Estimates, from a fitted model

# ML-estimated forbidden gap [eV]; ML-estimated formation enthalpy per atom [eV/atom]; ML-estimated melting point [K]; ML-estimated Debye temperature θ_D [K]; ML-estimated static permittivity
NiH4I1.7O8Cl0.3 is 3.47 -0.69 661 292 6.4
Fe1.89Ti0.11N3 is 0.66 -0.03 1318 518 23.6
Rb2Sr6Mo3O16 is 3.60 -2.70 1710 326 11.6
BaGa2O4 (Fd-3m) is 4.84 -2.58 1899 349 11.4
Mg2P0.3As0.7N3 is 4.18 -0.85 1775 696 9.4
CaNd2ZnS5 is 2.51 -2.06 1626 303 19.8
MnSnN2 is 1.32 -0.25 1633 476 21.1
IN3 is 2.63 0.76 326 152 5.4
SrVTeF is 1.05 -2.19 1562 243 11.3
Mg2.1Sr0.9AsN is 1.55 -0.99 1701 449 16.7
BaSeF is 2.10 -2.90 1275 230 9.8
Ba2MgGe2S7 is 3.20 -1.41 1304 251 9.0
Sr2MoO5 is 3.51 -2.81 1706 367 13.8
Sr3Lu4O9 is 5.43 -3.59 2457 373 19.2
La1.04Bi0.96S3 is 0.98 -1.41 1428 243 45.9
Li0.2Zn0.8Ge1.54Ga0.46N3 is 3.20 -0.46 1729 594 9.9
Cd0.6Hg0.4Sb0.01Te is 0.58 -0.34 1066 146 14.8
NaFeW1.95Ru0.05O8 is 2.15 -2.09 1284 352 15.0
RuSe1.75S0.25 (Pa-3) is 0.91 -0.57 1702 406 19.2
Cd0.87In0.13S is 2.45 -0.76 1476 215 9.4
Ga3AgTe5 is 1.19 -0.40 1030 194 12.0
Nb2CuPS10 is 1.49 -0.64 949 250 8.5
CsPbBr1.56Cl1.44 is 2.57 -1.54 791 132 24.8
RbAl5S6 is 3.04 -1.29 1319 297 9.3
KAsSe6 is 1.83 -0.36 635 158 11.4
SrSb2V1.85Ti0.15O11 (Cm) is 2.29 -2.24 1381 396 12.3
Cu2Ga2Te3Bi2Cl8 is 1.79 -0.86 659 163 10.6
Ba0.8Sr0.2SF is 2.69 -2.95 1295 264 9.5
Pt0.97S1.8Te0.2 is 0.90 -0.34 1230 244 18.9
KNb3Se8 is 0.74 -0.91 1311 173 18.4
RbGaFe2Te4 is 0.63 -0.48 1055 157 12.5
Rb3Zn(BO2)5 is 4.66 -2.50 1044 316 5.4